Machine-learning estimates, not calculations

Crystal; Theory; Remark; Ideal work of separation (W_sep) [J/m2]
Ac(100) covered by TbHg(100); ML-predicted r²SCAN+rVV10; -; 2
F-43m CuCl(110) on Pnma YCrO3(100); ML-predicted r²SCAN+rVV10; -; 1.1
Na2O(111) covered by V2C(010); ML-predicted r²SCAN+rVV10; this method failed a lab check: work of separation; 2
SnO2(101) covered by InTe(110); ML-predicted r²SCAN+rVV10; this method failed a lab check: work of separation; 1
SrCl2(111) covered by Cu(100); ML-predicted r²SCAN+rVV10; this method failed a lab check: work of separation; 0.5
TlCl(110) covered by TiGe2(111); ML-predicted r²SCAN+rVV10; this method failed a lab check: work of separation; 0.4
NbPd3(112) covered by TiN(100); ML-predicted r²SCAN+rVV10; -; 2.2
NbB2(10-11) covered by Ni3Sn4(001); ML-predicted r²SCAN+rVV10; -; 2.2
Ca2Sn(001) covered by TiGa3(112); ML-predicted r²SCAN+rVV10; this method failed a lab check: work of separation; 1.5
CdSnP2(101) covered by Ru2B3(10-10); ML-predicted r²SCAN+rVV10; this method failed a lab check: work of separation; 2
MgBr2(0001) covered by TiSb2(101); ML-predicted r²SCAN+rVV10; this method failed a lab check: work of separation; 0.2
Bi2GeTe4(0001) covered by Xe(111); ML-predicted r²SCAN+rVV10; -; 0.2
V3B4(001) covered by VRh3(100); ML-predicted r²SCAN+rVV10; -; 5.1
Ba3P2O8(0001) covered by MnPt(101); ML-predicted r²SCAN+rVV10; this method failed a lab check: work of separation; 0.5
P6/mmm NbB2(0001) on Fm-3m Co(111); ML-predicted r²SCAN+rVV10; -; 5.2
Al(110) covered by Pt2B(10-10); ML-predicted r²SCAN+rVV10; -; 3.4